1L PdSe2 in contact with TaN(110) was studied in ML-r²SCAN+rVV10, where its unrelaxed work of separation W_sep equals 4.66 J/m^2.

Mg2RhH4 (Cmcm) was studied in ML-hybrid DFT (HSE06), where its estimated energy band gap equals 0.00 eV.

Within ML-DFT (r2SCAN), SnTeO4 (20-1) (C2) (from the bulk band edges) is found to have an IP of 6.81 eV.

Within ML-hybrid DFT (HSE06), GdTaON2 (P1) is found to have an estimated energy band gap of 2.48 eV.

non-crystalline GeSiSe (atomic ratio Ge:Si:Se = 41:12:47) was studied in ML-r²SCAN with HSE06's shift (remark: a learned potential made the glass; this method failed a lab check), where its estimated Tauc-plot optical bandgap equals 0.91 eV.

W3Pt4Ge (I4/mmm) was studied in ML-DFT (r2SCAN), where its estimated energy band gap equals 0.00 eV.

amorphous Hf75Ge18Nb7 oxide was studied in ML-r²SCAN+rVV10 (remark: a learned potential made the glass), where its density equals 8.15 g/cm³.

Within an ML model of the study of adsorption in HSE06 (starting from r²SCAN's structures), the (100) surface of Bi2Al4O9 (Pbam) is found to have a NH3 adsorption energy (HSE06) of -0.86 eV.

C3H7NNiO7 (P2_12_12_1) was studied in ML-hybrid DFT (HSE06), where its estimated energy band gap equals 5.59 eV.

two-layer NiS2 was studied in ML-r²SCAN+rVV10 (remark: this method failed a lab check), where its work of adhesion (W_ad) equals 0.448 J/m^2.

Within ML-r²SCAN+rVV10, Fd-3m HfMo2(111)/P6_3mc FeN(10-10) (remark: this method failed a lab check) is found to have an ideal work of separation (W_sep) of 4.34 J/m^2.

Within ML-HSE06 + spin-orbit coupling, the AlxGa1−xN (x = 0.875)/In0.3125Al0.5625Ga0.125N heterojunction, strained to GaN (10−10) (remark: this method failed a lab check) is found to have a valence-band offset (first layer minus the second layer) of -0.49 eV.

non-crystalline Ti–Nb–Mg–O (16.6 at.% Ti, 11.3 at.% Nb, 5.3 at.% Mg and 66.8 at.% O) was studied in ML-r²SCAN+rVV10 (remark: a learned potential made the glass), where its density equals 4.17 g/cm³.

the GdB6/β-Ga2O3(001) contact was studied in ML-DFT (r2SCAN), where its areal energy density of the interface equals -1.36 J/m^2.

P63/m Ti3Se4(10-10) on F-43m ZnSe(110) was studied in ML-r²SCAN+rVV10 with HSE06 band edges (remark: this method failed a lab check), where its electron barrier height equals 0.45 eV.

Within ML-hybrid DFT (HSE06), Y2MgHfS6 (P2_1/c) is found to have a high-frequency dielectric constant of 6.36.